Ca4Al6Fe5Ni25 (space group I-42m) was studied in ML-r²SCAN, where its interband ε2 (5 eV) equals 5.39.
Within ML-r²SCAN, PrZnSn (space group I-4c2) is found to have an interband ε2 (5 eV) of 9.2.
tetragonal Ta5PaFe4 (space group P4/mmm) was studied in ML-r²SCAN, where its interband ε2 (5 eV) equals 13.5.
hexagonal Y3Ti2Tl3Co6Pd3 (space group P-62m) was studied in ML-r²SCAN, where its interband ε2 (5 eV) equals 7.36.